Estimates, from a fitted model

Each compound, then its ML-estimated elastic constant C13 [GPa]
Au2CNi2Y 104
Co0.7Cu0.3F2 84
Mn2.37Sn1.63 30.0
Be1.6Ca0.4SiO4 [R-3] 84
RbNi3 22.2
Sr3AgTaO6 67
Re2Si 205
GaN0.97O0.03 103